Properties predicted by machine learning for known or invented materials (not simulated directly)

| crystal | space group | functional | result |
|---|---|---|---|
| MoCrRbSe2S2 | Pmm2 | ML-r2SCAN+rVV10 | bulk modulus B 40 GPa |
| titanium iridium selenide Ti6IrSe2 | P-62m | ML-r2SCAN, quasi-harmonic to first order | mean linear thermal expansion coefficient at 300 K from r2SCAN 10 ppm/°C |
| magnesium beryllium oxide MgBeO2 | Pna21 | ML-r²SCAN | clamped-ion permittivity ε∞ computed with the r2SCAN functional 2.9 |
| NaCoH4 | Pnma | ML-HSE06 | estimated energy band gap 2.7 eV |